Estimated by a model fitted to DFT

At the surrogate r2SCAN+rVV10 level, copper(110) grown on LuMg(100) shows a work of separation of 3.72 J/m².
According to surrogate r2SCAN+rVV10, ThIr5(10-10) grown on ruthenium dioxide (101) has a work of separation of 3.74 J/m².
According to surrogate r2SCAN+rVV10, Pd3Sn(111) grown on indium fluoride (01-12) (remark: this method failed a lab check: work of separation) has a work of separation of 0.71 J/m².
According to surrogate r2SCAN+rVV10, P-3m1 Ta2C(01-11) on P42/mnm RuO2(101) has a work of separation of 3.79 J/m².
At the surrogate r2SCAN+rVV10 level, hexagonal cobalt(10-10) grown on HoNiSb(110) (remark: this method failed a lab check: work of separation) shows a work of separation of 2.7 J/m².
According to surrogate r2SCAN+rVV10, tantalum carbide (100) grown on Sr3Ti2O7(001) (remark: this method failed a lab check: work of separation) has a work of separation of 0.99 J/m².
At the surrogate r2SCAN+rVV10 level, Al3Sc(111) on a tungsten dioxide (100) (tugarinovite type) substrate (remark: this method has passed no lab check, and failed one on pairs that react) shows a work of separation of 2.19 J/m².
According to surrogate r2SCAN+rVV10, LaCuO3(11-20) grown on YIr2(110) has a work of separation of 4.49 J/m².
According to surrogate r2SCAN+rVV10, LaMg3(100) grown on lanthanum oxychloride (001) (remark: this method failed a lab check: work of separation) has a work of separation of 0.4 J/m².
At the surrogate r2SCAN+rVV10 level, P63/mmc Ho(0001) on Fm-3m ZrN(100) shows a work of separation of 2.31 J/m².
According to surrogate r2SCAN+rVV10, aluminum(001) on an yttrium orthoaluminate (010) (orthorhombic perovskite type) substrate (remark: this method failed a lab check: a work of adhesion's change between two substrates) has a work of separation of 2.3 J/m².
At the surrogate r2SCAN+rVV10 level, molybdenum trioxide (100) grown on potassium bromide (110) shows a work of separation of 0.22 J/m².
At the surrogate r2SCAN+rVV10 level, tantalum dioxide (100) grown on rubidium bromide (100) (remark: this method failed a lab check: work of separation) shows a work of separation of 0.42 J/m².
According to surrogate r2SCAN+rVV10, Pm-3n Mo3Si(111) on R-3m RbErS2(0001) (remark: this method failed a lab check: work of separation) has a work of separation of 0.41 J/m².
According to surrogate r2SCAN+rVV10, copper zinc germanium selenide (101) grown on RbLuO2(10-14) has a work of separation of 0.6 J/m².
According to surrogate r2SCAN+rVV10, Zr3Si(100) grown on copper cadmium tin sulfide (001) (remark: this method failed a lab check: work of separation) has a work of separation of 3.03 J/m².
According to surrogate r2SCAN+rVV10, hexagonal lanthanum(0001) grown on nickel disilicide (111) has a work of separation of 3.26 J/m².
At the surrogate r2SCAN+rVV10 level, P6/mmm SrAg5(0001) on Pmc21 InGaN2(010) [wurtzite (10-10)] (remark: this method failed a lab check: work of separation) shows a work of separation of 1.98 J/m².
According to surrogate r2SCAN+rVV10, nickel monosilicide (011) grown on silver subfluoride (01-11) has a work of separation of 2.22 J/m².
According to surrogate r2SCAN+rVV10, P4/nmm NdOCl(001) on F-43m GaP(111)A has a work of separation of 0.31 J/m².
According to surrogate r2SCAN+rVV10, tantalum nitride (11-20) [P-62m] grown on lanthanum copper oxyselenide (100) (remark: this method failed a lab check: work of separation) has a work of separation of 0.94 J/m².
At the surrogate r2SCAN+rVV10 level, Al5C3N(0001) grown on InGaO3(0001) shows a work of separation of 1.31 J/m².
According to surrogate r2SCAN+rVV10, Nb5Ge3(110) grown on cobalt aluminide (110) has a work of separation of 3.74 J/m².
According to surrogate r2SCAN+rVV10, P63/mmc Nb2GaC(10-10) on Pnma PtGe(101) has a work of separation of 2.17 J/m².